Surrogate-model predictions

formula & space group & system & method & remark & result \\
\hline
GaN & P63mc & interstitially diffusing F [+1], wurtzite & ML-predicted r2SCAN & - & migration barrier 1.69 eV \\
beta-Si3N4 & - & Ag replacing a Si atom next to S on the N site & surrogate HSE06 & - & charge-conserving binding energy for Ag_Si(-3) + S_N(+1) → Ag_Si–S_N(-2) 2.84 eV \\
cubic In$_2$O$_3$ & - & complex of an interstitial vanadium atom and a missing O atom & ML-predicted DFT-HSE06 & shallow levels aren't counted & transition level above valence band (+3/+2) 2.02 eV \\
diamond & - & Nb_C substitutional defect and a single Cu interstitial on neighbouring sites & ML-estimated HSE06 & - & Fermi-level-dependent binding energy at mid-gap 0.75 eV \\
orthorhombic Si2N2O & - & extra, interstitial hydrogen atom beside a cobalt interstitial & surrogate HSE06 & shallow levels aren't counted & (+2/0) level measured from the valence band maximum 2.67 eV \\
2H-WSe2 & P63/mmc & interstitial O next to the La-on-W substitution & ML-HSE06 & - & fixed-charge binding energy for La_W(0) + O_i(0) → La_W–O_i(0) 0.75 eV \\
MgO & - & interstitial Pt in the 0 charge state, rock-salt & surrogate r2SCAN & - & long-range migration barrier 1.05 eV \\
hexagonal La2O3 & P-3m1 & Ga occupying one La site next to a single K atom replacing La & ML-HSE06 & - & binding energy associated with Ga_La(0) + K_La(0) → Ga_La–K_La(0) 0.87 eV \\
diamond cubic Si & Fd-3m & first-neighbour pair formed by substitutional Cl on the Si site and Ag on the Si sublattice & estimated HSE06 & - & energy gain upon Ag_Si(0) + Cl_Si(+1) → Ag_Si–Cl_Si(+1) 2.77 eV \\
sapphire (Al2O3) & - & complex of Sn in place of one Al atom and a K atom at an interstitial site & surrogate HSE06 & shallow levels aren't counted & 0/-2 charge-state transition energy above the VBM 7.61 eV \\
rutile SnO2 & - & Fe_Sn-Nb_Sn pair & surrogate HSE06 & - & binding energy for E_F pinned at the valence band's top -0.38 eV \\
Hf0.5Zr0.5O2 in hafnia's polar orthorhombic form, with Hf and Zr in alternate (001) planes & - & complex of Mg at a Zr site and an O_Hf substitution & ML-HSE06 & shallow levels aren't counted & transition level for -2/-3 relative to the VBM 3.4 eV \\